Machine-learning estimates, not calculations

We ran ML-estimated r2SCAN+rVV10 on P-6m2 MoP(10-11) on I4/m Ti5Te4(100) and found that its work of separation is 1.3 J/m².
When a monoclinic vanadium tetrasulfide (11-1)/tetragonal tellurium dioxide (100) stack is calculated with ML-estimated r2SCAN+rVV10, the work of separation is 0.2 J/m².
When a cubic praseodymium nitride (100)/cubic gallium phosphide (100) stack is calculated with ML-estimated r2SCAN+rVV10, the work of separation is 1.7 J/m².
When a cubic beryllium sulfide (100)/orthorhombic SrSi6N8(100) stack is calculated with ML-estimated r2SCAN+rVV10, the work of separation is 2.8 J/m².
We ran ML-estimated r2SCAN+rVV10 on a tetragonal yttrium tetraboride (100)/tetragonal zinc fluoride (100) stack (remark: this method failed a lab check: work of separation) and found that its work of separation is 1.2 J/m².
We ran ML-estimated r2SCAN+rVV10 on Fm-3m La(111) on Pm-3m CoAl(110) and found that its work of separation is 2.9 J/m².
When a tetragonal tetrapalladium sulfide (110)/cubic sodium bromide (100) stack is calculated with ML-estimated r2SCAN+rVV10 (remark: this method failed a lab check: work of separation), the work of separation is 0.7 J/m².
When a hexagonal Ti2AlN(0001)/hexagonal zinc sulfide (0001)A stack is calculated with ML-estimated r2SCAN+rVV10 (remark: this method failed a lab check: work of separation), the work of separation is 2.2 J/m².
When a tetragonal Hf3Te2(001)/cubic germanium telluride (100) stack is calculated with ML-estimated r2SCAN+rVV10 (remark: this method failed a lab check: work of separation), the work of separation is 0.3 J/m².
When a monoclinic CuAl(11-2)/hexagonal Y5Si3(10-10) stack is calculated with ML-estimated r2SCAN+rVV10, the work of separation is 2.9 J/m².
We ran ML-estimated r2SCAN+rVV10 on a trigonal SrMg2As2(0001)/orthorhombic silver sulfate (001) stack and found that its work of separation is 1.4 J/m².
When a hexagonal Pd2Ge(11-21)/hexagonal LiPd(0001) stack is calculated with ML-estimated r2SCAN+rVV10, the work of separation is 2.6 J/m².
When a tetragonal dititanium nitride (210)/rhombohedral Bi3Se4(0001) stack is calculated with ML-estimated r2SCAN+rVV10, the work of separation is 3 J/m².
When Ru(0001) on Ti-ended Ti2GaC(0001) (211 MAX structure) is calculated with ML-estimated r2SCAN+rVV10 (remark: this method has passed no lab check, and failed one on pairs that react), the work of separation is 5.6 J/m².
When a tetragonal NbGa3(001)/tetragonal dimolybdenum nitride (001) stack is calculated with ML-estimated r2SCAN+rVV10, the work of separation is 3.2 J/m².
We ran ML-estimated r2SCAN+rVV10 on a cubic silver(100)/monoclinic titanium trisulfide (001) stack (remark: this method failed a lab check: work of separation) and found that its work of separation is 0.8 J/m².
When a cubic lanthanum monotelluride (100)/cubic iridium(100) stack is calculated with ML-estimated r2SCAN+rVV10, the work of separation is 3 J/m².
We ran ML-estimated r2SCAN+rVV10 on a tetragonal scandium vanadate (101)/cubic calcium fluoride (111) stack and found that its work of separation is 0.9 J/m².
When Pm-3m ScPt3(100) on Fm-3m Pd(100) is calculated with ML-estimated r2SCAN+rVV10, the work of separation is 4.9 J/m².
When a cubic vanadium(100)/tetragonal OsAl2(001) stack is calculated with ML-estimated r2SCAN+rVV10 (remark: this method failed a lab check: work of separation), the work of separation is 3.2 J/m².
We ran ML-estimated r2SCAN+rVV10 on an orthorhombic bismuth niobate (100)/hexagonal zinc oxide (11-20) stack and found that its work of separation is 1.5 J/m².
We ran ML-estimated r2SCAN+rVV10 on a tetragonal TiGa3(001)/orthorhombic dinickel silicide (001) stack and found that its work of separation is 3.5 J/m².
We ran ML-estimated r2SCAN+rVV10 on an orthorhombic potassium aurate (001)/orthorhombic RuAl2(111) stack and found that its work of separation is 0.3 J/m².
When a tetragonal zirconium dihydride (101)/orthorhombic titanium monosilicide (001) stack is calculated with ML-estimated r2SCAN+rVV10, the work of separation is 2.1 J/m².
When a cubic gallium antimonide (110)/cubic cobalt triantimonide (110) stack is calculated with ML-estimated r2SCAN+rVV10, the work of separation is 1.3 J/m².
We ran ML-estimated r2SCAN+rVV10 on a cubic yttrium platinum antimonide (100)/tetragonal Ca4P2O(001) stack and found that its work of separation is 1.7 J/m².
When a tetragonal barium hydride bromide (001)/cubic lead titanate (100) stack is calculated with ML-estimated r2SCAN+rVV10, the work of separation is 0.4 J/m².
When a tetragonal TiAlN2(001) [rock salt (100)]/monoclinic CuNbO3(110) stack is calculated with ML-estimated r2SCAN+rVV10 (remark: this method failed a lab check: work of separation), the work of separation is 1.8 J/m².
When a tetragonal ruthenium dioxide (100)/cubic Pd16S7(110) stack is calculated with ML-estimated r2SCAN+rVV10, the work of separation is 1.8 J/m².
When I41md NbP(103) on P41212 TeO2(110) is calculated with ML-estimated r2SCAN+rVV10 (remark: this method failed a lab check: work of separation), the work of separation is 1 J/m².
We ran ML-estimated r2SCAN+rVV10 on a cubic yttrium monoselenide (100)/cubic LaMg3(100) stack and found that its work of separation is 1.1 J/m².
When Pm-3n Mo3Si(111) on Pm-3m LaPb3(111) is calculated with ML-estimated r2SCAN+rVV10, the work of separation is 2.5 J/m².